A fitted model's guesses for known or invented materials (not calculations):

When the Ru2Si–Ge(001) interface is calculated with ML-r2SCAN, the areal energy density of the interface is 0.80 J m⁻².
We ran ML-r2SCAN on the YZn–Si(001) interface, with Zn segregated at the interface and found that its areal energy density of the interface is -0.28 J m⁻².
When the LaCu2–Ge(001) interface is calculated with ML-r2SCAN, the areal energy density of the interface is -1.07 J m⁻².
We ran ML-r2SCAN on La3Se4 on Ge(110) and found that its areal energy density of the interface is 0.80 J m⁻².
When the ScPt–BP(001) interface is calculated with ML-r2SCAN, the areal energy density of the interface is 0.68 J m⁻².
We ran ML-r2SCAN on YCu2 on 4H-SiC(000-1) and found that its areal energy density of the interface is 1.18 J m⁻².
We ran ML-r2SCAN on the YTe–GaP(110) interface and found that its areal energy density of the interface is 0.07 J m⁻².
We ran ML-r2SCAN on the Ti3AlC2–Si(111) interface and found that its areal energy density of the interface is -1.00 J m⁻².
We ran ML-r2SCAN on the Sc3RuC4–InAlP2(110) interface and found that its areal energy density of the interface is -0.19 J m⁻².
We ran ML-r2SCAN on the Ti5Te4–Ga2AsSb(001) interface and found that its areal energy density of the interface is 0.29 J m⁻².
We ran ML-r2SCAN on the FePt3–GaN(0001) interface and found that its areal energy density of the interface is 1.08 J m⁻².
We ran ML-r2SCAN on the LaS–3C-SiC(001) interface and found that its areal energy density of the interface is 1.95 J m⁻².
When Cr3Ga on BeTe(110) is calculated with ML-r2SCAN, the areal energy density of the interface is 1.79 J m⁻².
We ran ML-r2SCAN on the Er3Si5–AlGaN2(10-10) interface and found that its areal energy density of the interface is 0.23 J m⁻².
When the CuS–Si(111) interface is calculated with ML-r2SCAN, the areal energy density of the interface is -0.06 J m⁻².
We ran ML-r2SCAN on VAu2 on InP(001) and found that its areal energy density of the interface is 0.59 J m⁻².